{"formula": "Al7GaCu4O16", "sg": "P2/m, #10", "xc": "ML-HSE06", "electronic permittivity": 3.53}
{"formula": "GeGa2S4", "sg": "P1", "xc": "ML-r2SCAN", "electronic permittivity by r2SCAN": 6.26}
{"formula": "V5YK2O15", "sg": "Cmmm, #65", "xc": "ML-HSE06", "electronic permittivity": 3.25}
{"formula": "SnGe7Se16", "sg": "Pnma, #62", "xc": "ML-HSE06, on the structure from r²SCAN+rVV10", "electronic permittivity in HSE06": 6.60}
{"formula": "Sr10As2Se7", "sg": "Pnnm", "xc": "ML-r2SCAN", "electronic permittivity by r2SCAN": 5.34}
{"formula": "RhNaO2", "sg": "R-3m, #166", "xc": "ML-HSE06", "electronic permittivity": 5.03}
{"formula": "In2CaAs2O7", "sg": "R32, #155", "xc": "ML-HSE06", "electronic permittivity": 3.06}
{"formula": "InKS2", "sg": "R-3m, #166", "xc": "ML-r2SCAN", "electronic permittivity by r2SCAN": 5.06}
{"formula": "Er2CaTe4", "sg": "Pnma, #62", "xc": "ML-r2SCAN", "electronic permittivity by r2SCAN": 7.73}
{"formula": "BiSBr", "sg": "P63mc", "xc": "ML-r²SCAN and r²SCAN+rVV10", "electronic permittivity": 7.06}
{"formula": "Al2Ge2O7", "sg": "Fd-3m, #227", "xc": "ML-r2SCAN", "electronic permittivity by r2SCAN": 3.69}
{"formula": "CsH2BrF8", "sg": "C2/m, #12", "xc": "ML-r2SCAN", "electronic permittivity": 2.16}